Rough figures, taken from calculations and perturbed at random.

We report the approximate HSE solute energy within AlN referenced to that within GaN for Al- or Ga-site B at the AlN-on-GaN(0001) interface (2.85×10¹⁴ cm⁻²) as 0.04 eV.
If approximate r²SCAN is used for substitutional Mg on Ge or Si sites at the Ge/Si$_{0.25}$Ge$_{0.75}$(001) interface (1.59×10¹⁴ cm⁻²) (remark: the alloy is an ordered stand-in), the resulting energy to move the impurity from the Si$_{0.25}$Ge$_{0.75}$ interior to the germanium interior is -0.2 eV.
Entry for Al in place of Ge or Si at the interface of Si on Si0.75Ge0.25(001) (1.66×10¹⁴ per cm²) (remark: the alloy is an ordered stand-in): approximate r²SCAN energy to move the impurity from the Si$_{0.75}$Ge$_{0.25}$ interior to the silicon interior = about 0.06 eV.
When the Si$_{0.75}$Ge$_{0.25}$/Si(001) heterojunction with C on an interfacial Ge or Si site (1.69×10¹⁴ cm⁻²) (remark: the alloy is an ordered stand-in) is treated with approximate HSE, the partition energy in Si$_{0.75}$Ge$_{0.25}$ relative to Si is about 0.05 eV.
This section concerns O incorporated on the As sublattice at the Al$_{0.25}$Ga$_{0.75}$As-on-GaAs(001) interface (1.56×10¹⁴ cm⁻²), whose solute energy within Al$_{0.25}$Ga$_{0.75}$As referenced to that within GaAs in approximate r²SCAN is -0.59 eV.
In this work, the solute energy within Al$_{0.25}$Ga$_{0.75}$As referenced to that within GaAs for Sb incorporated on the As sublattice at the Al$_{0.25}$Ga$_{0.75}$As-on-GaAs(001) interface (1.56×10¹⁴ cm⁻²) at the approximate HSE level is about 0.10 eV.
The approximate r²SCAN solute energy within In$_{0.25}$Ga$_{0.75}$N referenced to that within GaN for C incorporated on the N sublattice at the In$_{0.25}$Ga$_{0.75}$N-on-GaN(0001) interface (2.85×10¹⁴ cm⁻²) is about -0.11 eV.
Going by approximate HSE, the impurity energy in bulk germanium relative to bulk silicon for the Na interstitial at the interface between Ge and the Si(111) substrate (1.95×10¹⁴ cm⁻²) should be -0.01 eV.
Going by approximate HSE, the solute energy within In$_{0.5}$Al$_{0.5}$As referenced to that within InP for As- or P-site Te at the In$_{0.5}$Al$_{0.5}$As-on-InP(001) interface (1.43×10¹⁴ cm⁻²) should be about 0.2 eV.
For the solute energy within In$_{0.25}$Ga$_{0.75}$N referenced to that within GaN for interstitial Cl at the In$_{0.25}$Ga$_{0.75}$N/GaN(0001) interface (2.85×10¹⁴ cm⁻²), the approximate r²SCAN value is about -1.01 eV.
For O in place of As or P at the interface of In0.5Ga0.5P on GaAs(001) (1.56×10¹⁴ per cm²), the solute energy within In$_{0.5}$Ga$_{0.5}$P referenced to that within GaAs expected from approximate HSE is about -0.4 eV.
When the Si$_{0.5}$Ge$_{0.5}$/Si(111) heterojunction with Be on an interfacial Ge or Si site (1.95×10¹⁴ cm⁻²) (remark: the alloy is an ordered stand-in) is treated with approximate HSE, the partition energy in Si$_{0.5}$Ge$_{0.5}$ relative to Si is about -0.7 eV.
Within the approximate r²SCAN approximation, the solute energy within AlAs referenced to that within GaAs for N in place of As at the interface of AlAs on GaAs(001) (1.56×10¹⁴ per cm²) takes the value -1.2 eV.
In the case of Be_Ge or Be_Si at the interface between Si and the Si$_{0.75}$Ge$_{0.25}$(001) substrate (1.66×10¹⁴ cm⁻²) (remark: the alloy is an ordered stand-in), the energy to move the impurity from the Si$_{0.75}$Ge$_{0.25}$ interior to the silicon interior from approximate HSE is 0.2 eV.
The partition energy in Si$_{0.75}$Ge$_{0.25}$ relative to Si that approximate HSE assigns to the Si$_{0.75}$Ge$_{0.25}$/Si(110) heterojunction with Zn on an interfacial Ge or Si site (1.19×10¹⁴ cm⁻²) (remark: the alloy is an ordered stand-in) is -0.3 eV.
Next is the Ge/Si(001) heterojunction with Sn on an interfacial Ge or Si site (1.69×10¹⁴ cm⁻²), where approximate r²SCAN puts the impurity energy in bulk germanium relative to bulk silicon at -0.08 eV.
Next is O incorporated on the As sublattice at the Al$_{0.25}$Ga$_{0.75}$As-on-GaAs(001) interface (1.56×10¹⁴ cm⁻²), where approximate HSE puts the solute energy within Al$_{0.25}$Ga$_{0.75}$As referenced to that within GaAs at about -0.51 eV.
For the Si$_{0.75}$Ge$_{0.25}$/Si(110) heterojunction with Ga on an interfacial Ge or Si site (1.19×10¹⁴ cm⁻²) (remark: the alloy is an ordered stand-in), the partition energy in Si$_{0.75}$Ge$_{0.25}$ relative to Si at the approximate HSE level of theory is about 0.0 eV.
